Task: estimate the ML-r²SCAN+rVV10 result for Y0.37Al0.36B0.27O0.6N0.6 glass (remark: a learned potential made the glass).
Answer: density (d) 3.86 g/cm3

Q: What does ML-r²SCAN+rVV10 give for 35.9Ta2O5-59.2TiO2-4.9Nb2O5 glass (mol%) (remark: a learned potential made the glass)?
A: The density (d) is 6.09 g/cm3.

Q: What does ML-r²SCAN+rVV10 give for amorphous As55Ge11Se34 (remark: a learned potential made the glass)?
A: The density (d) is 4.54 g/cm3.

Task: estimate the ML-r²SCAN+rVV10 result for amorphous Sb27Ge7Se41S25 (remark: a learned potential made the glass).
Answer: density (d) 4.46 g/cm3

Task: estimate the ML-r²SCAN+rVV10 result for amorphous As46Se48La6 (remark: a learned potential made the glass).
Answer: density (d) 4.67 g/cm3

Q: What does ML-r²SCAN+rVV10 give for S53Te47 glass (remark: a learned potential made the glass)?
A: The density (d) is 4.20 g/cm3.

Task: estimate the ML-r²SCAN+rVV10 result for amorphous Hf50Ti21Al15Si14 oxynitride with 22% N (remark: a learned potential made the glass).
Answer: density (d) 6.85 g/cm3

Q: What does ML-r²SCAN+rVV10 give for Zr0.58Mg0.27Nb0.15O0.722N0.722 glass (remark: a learned potential made the glass)?
A: The density (d) is 5.02 g/cm3.

Task: estimate the ML-r²SCAN+rVV10 result for Sb35Ge13In26S26 glass (remark: a learned potential made the glass).
Answer: density (d) 5.48 g/cm3

Task: estimate the ML-r²SCAN+rVV10 result for Hf0.77Y0.18La0.05O1.279N0.404 glass (remark: a learned potential made the glass).
Answer: density (d) 8.75 g/cm3

Q: What does ML-r²SCAN+rVV10 give for 75.8TeO2-24.2La2O3 glass (mol%) (remark: a learned potential made the glass)?
A: The density (d) is 5.64 g/cm3.

Task: estimate the ML-r²SCAN+rVV10 result for Ge59As8Te26Se7 glass (remark: a learned potential made the glass).
Answer: density (d) 5.31 g/cm3